Estimates from a network trained on simulations for possibly hypothetical materials.

[ML-r2SCAN shifted to the HSE06 gap] CaY2O4 (Pnma): α_direct at λ = 589 nm = 0.0 per μm
[ML-r2SCAN+U] In2Ni3SnMo2O12 (R3), at 300 K: polycrystalline lattice thermal conductivity (100 nm grain size) = 3.63 W m⁻¹ K⁻¹